Estimates for ideal, clean interfaces

ML-r²SCAN+rVV10 run on PtTe(0001)/HfSiO₄(101) interface (remark: this method failed a lab check: work of separation) finished: ideal work of separation = 0.6 J m-2
ML-r²SCAN+rVV10 run on TiGe₂(010)/Na₃P(101̄0) interface (remark: this method failed a lab check: work of separation) finished: ideal work of separation = 0.9 J m-2
ML-r²SCAN+rVV10 run on MgAu(111)/WS₂(0001) interface (remark: this method failed a lab check: work of separation) finished: ideal work of separation = 0.7 J m-2
ML-r²SCAN+rVV10 run on film of Fe(110) on rhombohedral MoB2-structured MoB₂(011̄2) (remark: this method has passed no lab check, and failed one on pairs that react) finished: ideal work of separation = 4.1 J m-2